Surrogate-model predictions

When I4/m Hf5Te4(110) on Fm-3m CsH(110) is calculated with estimated r2SCAN+rVV10 (remark: this method failed a lab check: work of separation), the work of separation W_sep is 0.71 J/m².

We ran estimated r2SCAN+rVV10 on the trigonal Ge₂Sb₂Te₅(0001)/rhombohedral Fe₂O₃(0001) interface and found that its work of separation W_sep is 0.53 J/m².

We ran estimated r2SCAN+rVV10 on the 4H SiC(0001)A/cubic ZrO₂(111) interface and found that its work of separation W_sep is 2.24 J/m².

When the hexagonal ZrTe(101̄0)/tetragonal Nb₅Te₄(110) interface is calculated with estimated r2SCAN+rVV10, the work of separation W_sep is 0.46 J/m².